At the ML-r2SCAN level, SrNiOS (space group P2$_1$/m) shows a CB1–CB2 separation within the CBM spin channel of 0.1 eV.

According to ML-r2SCAN+U, Sr$_{11}$Hf$_4$Ti$_6$VO$_{33}$ (space group C2) has a CB1–CB2 separation within the CBM spin channel of 0.0 eV.

According to ML-r2SCAN, RbEuP$_4$O$_{12}$ (space group P2$_1$) has a CB1–CB2 separation within the CBM spin channel of 0.0 eV.

At the ML-r2SCAN+U level, Ba$_5$Cr$_4$MgO$_{14}$ (space group P2$_1$) shows a CB1–CB2 separation within the CBM spin channel of 0.0 eV.

At the ML-r2SCAN+U level, Li4NiF6 (space group R-3c) shows a CB1–CB2 separation within the CBM spin channel of 0.0 eV.

According to ML-r2SCAN+U, Pb$_8$NiFe$_2$F$_{24}$ (space group P2$_1$/c) has a CB1–CB2 separation within the CBM spin channel of 0.0 eV.

At the ML-r2SCAN+rVV10 level, Na$_2$MnPaSe$_4$ (space group P2/c) shows a CB1–CB2 separation within the CBM spin channel of 0.0 eV.

According to ML-r2SCAN+U+rVV10, MnNa$_{10}$C$_8$O$_{12}$ (space group P$\bar{1}$) has a CB1–CB2 separation within the CBM spin channel of 0.1 eV.